Surrogate-model predictions

Formula & Theory & Remark & Result \\
\hline
dititanium oxide (011̄1) on top of indium phosphate (011) & surrogate r2SCAN+rVV10 & this method failed a lab check: work of separation & work per unit area to separate the interface into two free surfaces 2.57 J/m^2 \\
lanthanum dihydride (110) on top of strontium stannate (010) & surrogate r2SCAN+rVV10 & this method failed a lab check: work of separation & work per unit area to separate the interface into two free surfaces 2.85 J/m^2 \\
Cmcm HfSi2(021) on Fm-3m Au(111) & surrogate r2SCAN+rVV10 & - & work per unit area to separate the interface into two free surfaces 2.37 J/m^2 \\
titanium aluminide (101) on top of ThNi₂ (0001) & surrogate r2SCAN+rVV10 & - & work per unit area to separate the interface into two free surfaces 4.07 J/m^2 \\
I4/mmm Pa(110) on R-3m BaTiF6(11-20) & surrogate r2SCAN+rVV10 & this method failed a lab check: work of separation & work per unit area to separate the interface into two free surfaces 1.27 J/m^2 \\
hafnium monosilicide (210) on top of boron suboxide (011̄2) & surrogate r2SCAN+rVV10 & this method failed a lab check: work of separation & work per unit area to separate the interface into two free surfaces 3.38 J/m^2 \\
I41/amd YSi2(103) on C2/m AlNbO4(001) & surrogate r2SCAN+rVV10 & this method failed a lab check: work of separation & work per unit area to separate the interface into two free surfaces 0.5 J/m^2 \\
C2/m Ni3Sn4(001) on P63/mmc Ti(10-10) & surrogate r2SCAN+rVV10 & - & work per unit area to separate the interface into two free surfaces 3.59 J/m^2 \\
HoHg (100) on top of Nb₅N₆ (0001) & surrogate r2SCAN+rVV10 & - & work per unit area to separate the interface into two free surfaces 3.26 J/m^2 \\
R-3c LaAlO3(11-20) on Cmcm CaPtO3(110) & surrogate r2SCAN+rVV10 & - & work per unit area to separate the interface into two free surfaces 3.78 J/m^2 \\
I4/mmm SnF4(001) on Fm-3m Na2Se(111) & surrogate r2SCAN+rVV10 & - & work per unit area to separate the interface into two free surfaces 0.46 J/m^2 \\
Fm-3m Pt(100) on Cmc21 Bi2SiO5(100) & surrogate r2SCAN+rVV10 & this method failed a lab check: work of separation & work per unit area to separate the interface into two free surfaces 1.91 J/m^2 \\
nickel diantimonide (101) on top of Mo₃B₂ (100) & surrogate r2SCAN+rVV10 & - & work per unit area to separate the interface into two free surfaces 3.09 J/m^2 \\
dinickel silicide (001) on top of yttrium scandate (110) & surrogate r2SCAN+rVV10 & this method failed a lab check: work of separation & work per unit area to separate the interface into two free surfaces 1.37 J/m^2 \\
YbPd (110) on top of palladium sulfide (110) & surrogate r2SCAN+rVV10 & this method failed a lab check: work of separation & work per unit area to separate the interface into two free surfaces 2.91 J/m^2 \\
Pd₃Sn (110) on top of SmSI (0001) & surrogate r2SCAN+rVV10 & this method failed a lab check: work of separation & work per unit area to separate the interface into two free surfaces 0.7 J/m^2 \\
indium (101) on top of zirconium carbide (100) & surrogate r2SCAN+rVV10 & - & work per unit area to separate the interface into two free surfaces 1.52 J/m^2 \\
Cu₂CdSiS₄ (110) on top of manganese telluride (101̄2) & surrogate r2SCAN+rVV10 & - & work per unit area to separate the interface into two free surfaces 0.5 J/m^2 \\
nickel disilicide (111) on top of Gd₂BiO₂ (001) & surrogate r2SCAN+rVV10 & - & work per unit area to separate the interface into two free surfaces 2.39 J/m^2 \\
Nb₃B₄ (001) on top of silicon carbide (110) [F4̄3m] & surrogate r2SCAN+rVV10 & this method failed a lab check: work of separation & work per unit area to separate the interface into two free surfaces 4.34 J/m^2 \\
niobium monoboride (001) on top of gallium (100) & surrogate r2SCAN+rVV10 & - & work per unit area to separate the interface into two free surfaces 3.03 J/m^2 \\
Pm-3m HoTl(110) on P6/mmm YSi2(10-10) & surrogate r2SCAN+rVV10 & - & work per unit area to separate the interface into two free surfaces 1.84 J/m^2 \\
Pm-3m TiTc(110) on Fm-3m Yb(111) & surrogate r2SCAN+rVV10 & - & work per unit area to separate the interface into two free surfaces 2.6 J/m^2 \\
niobium pentoxide (100) covered by strontium (001) & surrogate r2SCAN+rVV10 & this method failed a lab check: a work of adhesion's change between two substrates & reversible work per unit area to separate the interface into two free surfaces 1.86 J/m^2 \\